Rough figures, taken from calculations and perturbed at random

2H-MoS2 [P63/mmc], Se substituting for S and the Mo vacancy on neighbouring sites; approximate HSE06 (remark: Se_S–v_Mo(-3) may not be converged; v_Mo(-3) may not be converged); binding energy (Fermi level at the conduction band's bottom) 0.87 eV
monoclinic HfO2, Sn atom occupying a Hf site beside Ba replacing a Hf atom; approximate HSE06 (remark: the host may rearrange around Ba_Hf–Sn_Hf(0); the host may rearrange around Ba_Hf(0)); neutral complex dissociation energy 1 eV
α-Al2O3, substitutional magnesium on the aluminum sublattice beside carbon substituting for aluminum; approximate HSE06; complex binding energy for total charge -1 0.63 eV
wurtzite GaN, Mg_Ga substitution beside C on the N site; approximate HSE06; energy gain upon C_N(0) + Mg_Ga(-1) → C_N–Mg_Ga(-1) 0.58 eV